Machine-learning estimates, not calculations

Calculations on Pm-3m YZn(100) on Pm-3m TmTl(111) with surrogate r²SCAN+rVV10 yield a work of interfacial separation of 2.29 J/m^2. With surrogate r²SCAN+rVV10, we obtain for cobalt (111) (Fm3̄m)/indium phosphide (111)B (F4̄3m) (remark: this method failed a lab check: work of separation) a work of interfacial separation of 2.69 J/m^2. With surrogate r²SCAN+rVV10, we obtain for barium stannate (110) (Pm3̄m)/Ba₃W₂O₉ (011̄2) (R3̄c) a work of interfacial separation of 1.12 J/m^2. Calculations on tantalum nitride (100) (Fm3̄m)/barium calcium tungstate (110) (I4/m) with surrogate r²SCAN+rVV10 (remark: this method failed a lab check: work of separation) yield a work of interfacial separation of 2 J/m^2. Calculations on thorium mononitride (100) (Fm3̄m)/TbMg (100) (Pm3̄m) with surrogate r²SCAN+rVV10 yield a work of interfacial separation of 2.7 J/m^2. With surrogate r²SCAN+rVV10, we obtain for Im-3m Mo(110) on Cmcm CaSO4(001) (remark: this method failed a lab check: work of separation) a work of interfacial separation of 0.62 J/m^2. Calculations on ScPd₃ (100) (Pm3̄m)/AgScSe₂ (101̄2) (P3̄m1) with surrogate r²SCAN+rVV10 (remark: this method failed a lab check: work of separation) yield a work of interfacial separation of 1.76 J/m^2. Calculations on Pm-3n Mo3Ge(110) on I41md TaAs(001) with surrogate r²SCAN+rVV10 yield a work of interfacial separation of 4.98 J/m^2. Calculations on nickel antimonide (0001) (P6₃/mmc)/lanthanum oxyfluoride (101) (P4/nmm) with surrogate r²SCAN+rVV10 (remark: this method failed a lab check: work of separation) yield a work of interfacial separation of 1.69 J/m^2. With surrogate r²SCAN+rVV10, we obtain for molybdenum disilicide (001) (I4/mmm)/palladium (110) (Fm3̄m) a work of interfacial separation of 4.74 J/m^2. With surrogate r²SCAN+rVV10, we obtain for Pnma SrNbO3(010) on R-3m LiCoO2(10-14) (remark: this method failed a lab check: work of separation) a work of interfacial separation of 2.56 J/m^2. With surrogate r²SCAN+rVV10, we obtain for CoGa (110) (Pm3̄m)/pentavanadium trisilicide (110) (I4/mcm) a work of interfacial separation of 4.08 J/m^2. Calculations on P63/mmc MoSe2(0001) on R-3m Sb2Te3(0001) with surrogate r²SCAN+rVV10 yield a work of interfacial separation of 0.28 J/m^2. Calculations on tungsten diselenide (0001) (P6₃/mmc)/rubidium chloride (100) (Fm3̄m) with surrogate r²SCAN+rVV10 yield a work of interfacial separation of 0.23 J/m^2. Calculations on titanium monosilicide (001) (Pnma)/SmRh (110) (Pm3̄m) with surrogate r²SCAN+rVV10 yield a work of interfacial separation of 2.76 J/m^2. Calculations on LaCuO₂ (011̄2) (R3̄m)/Sr₃As₄ (110) (Fdd2) with surrogate r²SCAN+rVV10 yield a work of interfacial separation of 0.86 J/m^2.